Machine-learning estimates, not calculations

LaRh2(111) [Fd-3m] on a ThN(111) [Fm-3m] substrate was studied in surrogate r2SCAN+rVV10, where its work of separation equals 2.56 J/m². Nb(110) [Im-3m] on a TlSbTe2(11-20) [R-3m] substrate was studied in surrogate r2SCAN+rVV10 (remark: this method failed a lab check: work of separation), where its work of separation equals 2.12 J/m². Within surrogate r2SCAN+rVV10, P63/mmc Sr(0001) on Pm-3m ScRh3(111) is found to have a work of separation of 2.34 J/m². TiSb2(101) [I4/mcm] on a TiSe(10-10) [P63/mmc] substrate was studied in surrogate r2SCAN+rVV10, where its work of separation equals 1.11 J/m². LiPd(0001) [P-6m2] on a Si(100) [Fd-3m] substrate was studied in surrogate r2SCAN+rVV10 (remark: this method failed a lab check: work of separation), where its work of separation equals 2.8 J/m². Within surrogate r2SCAN+rVV10, Imma BaAg2(011) on I4/mcm Mo2B(101) is found to have a work of separation of 1.93 J/m². Within surrogate r2SCAN+rVV10, P42/mnm TaO2(101) on R-3m NaHF2(01-12) (remark: this method failed a lab check: work of separation) is found to have a work of separation of 1.28 J/m². Within surrogate r2SCAN+rVV10, Ca2Ge(100) [Pnma] on an AgInTe2(001) [I-42d] substrate is found to have a work of separation of 1.78 J/m².